Machine-learning estimates, not calculations

| Formula | System | Method | Remark | Transition level above valence band (0/-1) [eV] |
|---|---|---|---|---|
| 4H-SiC | complex of Au in place of one C atom and Se substituting for Si | estimated HSE06 | shallow levels aren't counted | 2.13 |